Q: What does ML-r2SCAN+rVV10 give for a-Te-Mg-Zr-Si-O (cation ratio Te:Mg:Zr:Si = 52:22:22:4) (remark: a learned potential made the glass)?
A: The tensile modulus is 64 GPa.

Q: What does ML-r2SCAN+rVV10 give for amorphous phosphorus-nitrogen-hydrogen (77 at.% P, 17 at.% N and 6 at.% H, mass density 2.469 g cm⁻³) (remark: a learned potential made the glass)?
A: The tensile modulus is 94 GPa.